Estimated by a model fitted to DFT

| Formula | Space group | System | Functional | Result |
|---|---|---|---|---|
| h-BN | P63/mmc | Be on B's site next to Ga on N's site | ML-estimated HSE06 hybrid DFT | pairing energy (Be_B′ + Ga_N^{•} → (Be_B-Ga_N)^{×}, > 0 is attractive) 1.97 eV |
| theta-Al2O3 | C2/m | Ta-F pair (Ta_Al–F_i) | ML-predicted HSE06 hybrid DFT | pairing energy (Ta_Al^{••} + F_i^{×} → (Ta_Al-F_i)^{••}, > 0 is attractive) 0.24 eV |
| m-ZrO2 | - | Ba-Ta pair (BaZr–TaZr) | estimated HSE06 hybrid DFT | pairing energy (Ba_Zr′′ + Ta_Zr^{•} → (Ba_Zr-Ta_Zr)′, > 0 is attractive) 0.54 eV |
| zinc-blende InP | F-43m | Ga-Mg pair (GaP–MgIn) | ML-estimated HSE06 hybrid DFT | pairing energy (Ga_P^{••} + Mg_In′ → (Ga_P-Mg_In)^{•}, > 0 is attractive) 1.07 eV |
| monoclinic Ga2O3 | - | Mo-Sc pair (MoGa–ScGa) | ML-estimated HSE06 hybrid DFT | pairing energy (Mo_Ga^{•} + Sc_Ga^{×} → (Mo_Ga-Sc_Ga)^{•}, > 0 is attractive) 0.04 eV |
| zinc oxide ZnO | - | native Zn interstitial complexed with B substituting for Zn | ML-estimated HSE06 hybrid DFT | pairing energy (B_Zn^{•} + Zn_i^{••} → (B_Zn-Zn_i)^{•••}, > 0 is attractive) -0.15 eV |
| baddeleyite-type HfO2 | - | In-Be pair (In_Hf–Be_i) | estimated HSE06 hybrid DFT | pairing energy (In_Hf^{×} + Be_i^{••} → (In_Hf-Be_i)^{••}, > 0 is attractive) 0.34 eV |
| zinc-blende GaP | F-43m | Ag-vacancy pair (AgGa–VGa) | ML-estimated HSE06 hybrid DFT | pairing energy (Ag_Ga′ + V_Ga^{×} → (Ag_Ga-V_Ga)′, > 0 is attractive) 1 eV |
| HfSiO4 | I41/amd | Fe on Hf's site next to S on O's site | estimated HSE06 hybrid DFT | pairing energy (Fe_Hf^{×} + S_O^{••••} → (Fe_Hf-S_O)^{••••}, > 0 is attractive) 1.81 eV |
| wurtzite AlN | - | C-S pair (CAl–SN) | ML-estimated HSE06 hybrid DFT | pairing energy (Fermi level in the middle of the gap, > 0 is attractive) 0.58 eV |
| rock-salt MgO | - | Na-Y pair (NaMg–YMg) | estimated HSE06 hybrid DFT | pairing energy (neutral defects, > 0 is attractive) 6.6 eV |
| α-quartz SiO2 | P3221 | interstitial Cu next to interstitial Li | surrogate HSE06 hybrid DFT | pairing energy (Cu_i^{•} + Li_i^{•} → (Cu_i-Li_i)^{••}, > 0 is attractive) -0.99 eV |
| diamond cubic Si | - | In-Mn pair (In_Si–Mn_i) | estimated HSE06 hybrid DFT | pairing energy (In_Si′ + Mn_i^{•} → (In_Si-Mn_i)^{×}, > 0 is attractive) 0.71 eV |
| α-quartz GeO2 | - | N-F pair (N_O–F_i) | ML-estimated HSE06 hybrid DFT | pairing energy (Fermi level at the host's own trapped hole's level, > 0 is attractive) 2.06 eV |
| bixbyite In2O3 | Ia-3 | Mo-Be pair (Mo_In–Be_i) | ML-predicted HSE06 hybrid DFT | pairing energy (Mo_In^{•} + Be_i^{••} + 2 e⁻ → (Mo_In-Be_i)^{•}, > 0 is attractive) -0.29 eV |
| 2H-WS2 | P63/mmc | C on S's site next to interstitial Cu | ML-HSE06 hybrid DFT | pairing energy (Fermi level in the middle of the gap, > 0 is attractive) 1.66 eV |
| wurtzite GaN | P63mc | K-Sc pair (KGa–ScGa) | ML-HSE06 hybrid DFT | pairing energy (K_Ga′′ + Sc_Ga^{×} → (K_Ga-Sc_Ga)′′, > 0 is attractive) 0.05 eV |
| cubic Sc2O3 | Ia-3 | N-Cr pair (N_O–Cr_i) | ML-predicted HSE06 hybrid DFT | pairing energy (Fermi level in the middle of the gap, > 0 is attractive) 1.53 eV |
| zinc-blende GaAs | F-43m | Li-Li pair (Li_i–Li_i) | estimated HSE06 hybrid DFT | pairing energy (Fermi level at the conduction band minimum, > 0 is attractive) -0.12 eV |
| InGaZnO4 | P2/m | As on O's site next to Mg on Zn's site, an ordered alloy | estimated HSE06 hybrid DFT | pairing energy (As_O^{•} + Mg_Zn^{×} → (As_O-Mg_Zn)^{•}, > 0 is attractive) -0.07 eV |
| zinc-blende GaSb | F-43m | N-Na pair (NSb–NaGa) | ML-HSE06 hybrid DFT | pairing energy (neutral defects, > 0 is attractive) 0.95 eV |
| alpha-SnO | P4/nmm | Be-Be pair (Be_Sn–Be_i) | surrogate HSE06 hybrid DFT | pairing energy (Be_Sn′′ + Be_i^{••} → (Be_Sn-Be_i)^{×}, > 0 is attractive) 2.03 eV |
| 4H-SiC | P63mc | Al-N pair (Al_Si–N_i) | ML-estimated HSE06 hybrid DFT | pairing energy (Fermi level at the valence band maximum, > 0 is attractive) 1.42 eV |
| CuAu-type InGaAs2 | - | Cd-F pair (Cd_In–F_i), an ordered alloy | surrogate HSE06 hybrid DFT | pairing energy (neutral defects, > 0 is attractive) 0.54 eV |
| zinc-blende AlAs | - | Cl-Co pair (Cl_As–Co_i) | surrogate HSE06 hybrid DFT | pairing energy (Cl_As^{×} + Co_i^{×} → (Cl_As-Co_i)^{×}, > 0 is attractive) 0.57 eV |
| rhombohedral LaAlO3 | R-3c | N on O's site next to interstitial C | ML-predicted HSE06 hybrid DFT | pairing energy (neutral defects, > 0 is attractive) 2.32 eV |
| diamond (C) | - | Fe-Mn pair (Fe_i–Mn_i) | ML-predicted HSE06 hybrid DFT | pairing energy (Fe_i′ + Mn_i^{×} → (Fe_i-Mn_i)′, > 0 is attractive) 2.85 eV |
| wurtzite BeO | - | Ga-Cr pair (Ga_Be–Cr_i) | estimated HSE06 hybrid DFT | pairing energy (Ga_Be^{•} + Cr_i^{•••} → (Ga_Be-Cr_i)^{••••}, > 0 is attractive) -2.03 eV |
| 2H-WSe2 | - | Re-Ta pair (ReW–TaW) | ML-estimated HSE06 hybrid DFT | pairing energy (neutral defects, > 0 is attractive) 1.46 eV |
| tetragonal ZrSiO4 | I41/amd | Ga-La pair (GaSi–LaSi) | ML-HSE06 hybrid DFT | pairing energy (neutral defects, > 0 is attractive) 0.78 eV |
| monoclinic HfZrO4 | Pc | Al-N pair (Al_Zr–N_i), an ordered alloy | ML-predicted HSE06 hybrid DFT | pairing energy (Al_Zr′ + N_i^{×} → (Al_Zr-N_i)′, > 0 is attractive) 0.55 eV |
| cubic Y2O3 | Ia-3 | C on O's site next to Zr on Y's site | ML-predicted HSE06 hybrid DFT | pairing energy (neutral defects, > 0 is attractive) 2.79 eV |